amorphous cobalt-iron-phosphorus (47 at.% Co, 31 at.% Fe and 22 at.% P) by ML-DFT (r2SCAN) (remark: a learned potential made the glass) => ΔE_form -0.1 eV atom⁻¹
amorphous Fe53Nb23B24 by ML-DFT (r2SCAN) (remark: a learned potential made the glass) => ΔE_form 0.0 eV atom⁻¹
amorphous antimony-tellurium-selenium (11 at.% Sb, 15 at.% Te and 74 at.% Se) by ML-r²SCAN+rVV10 (remark: a learned potential made the glass) => ΔE_form 0.0 eV atom⁻¹
amorphous Ga₁₈.₃Sn₁₆.₈In₁.₅O₆₃.₄ by ML-r²SCAN+rVV10 (remark: a learned potential made the glass) => ΔE_form -1.9 eV atom⁻¹
amorphous tungsten-antimony-tellurium (13 at.% W, 31 at.% Sb and 56 at.% Te) by ML-r²SCAN+rVV10 (remark: a learned potential made the glass) => ΔE_form 0.0 eV atom⁻¹
amorphous Sn₃₄.₁Ti₆O₁₉.₂N₄₀.₇ by ML-r²SCAN+rVV10 (remark: a learned potential made the glass) => ΔE_form -0.8 eV atom⁻¹
amorphous Fe46H35Co14Ir5 by ML-DFT (r2SCAN) (remark: a learned potential made the glass) => ΔE_form 0.0 eV atom⁻¹
amorphous zirconium-molybdenum-silicon (79 at.% Zr, 13 at.% Mo and 8 at.% Si) by ML-DFT (r2SCAN) (remark: a learned potential made the glass) => ΔE_form 0.0 eV atom⁻¹
amorphous Nb₂₀.₁Ga₁₁.₈O₆₈.₁ by ML-r²SCAN+rVV10 (remark: a learned potential made the glass) => ΔE_form -2.6 eV atom⁻¹
amorphous Zr₁₃Ti₉.₆Si₆.₂Y₅.₅O₆₅.₈ by ML-r²SCAN+rVV10 (remark: a learned potential made the glass) => ΔE_form -3.5 eV atom⁻¹
amorphous SiN:H (44 at.% Si, 33 at.% N and 23 at.% H, 2.081 g/cc) by ML-r²SCAN+rVV10 (remark: a learned potential made the glass) => ΔE_form -0.5 eV atom⁻¹
amorphous cobalt-zirconium-hafnium (87 at.% Co, 9 at.% Zr and 4 at.% Hf) by ML-DFT (r2SCAN) (remark: a learned potential made the glass) => ΔE_form 0.0 eV atom⁻¹
amorphous In₁₆.₉Sn₁₁.₇Ga₉O₆₂.₃ by ML-r²SCAN+rVV10 (remark: a learned potential made the glass) => ΔE_form -1.8 eV atom⁻¹
amorphous zirconium-tungsten-aluminum (61 at.% Zr, 33 at.% W and 6 at.% Al) by ML-DFT (r2SCAN) (remark: a learned potential made the glass) => ΔE_form 0.2 eV atom⁻¹
amorphous B35Fe27Ta25Cu13 by ML-DFT (r2SCAN) (remark: a learned potential made the glass) => ΔE_form -0.1 eV atom⁻¹
amorphous germanium-tellurium-sulfur (54 at.% Ge, 24 at.% Te and 22 at.% S) by ML-r²SCAN+rVV10 (remark: a learned potential made the glass) => ΔE_form 0.0 eV atom⁻¹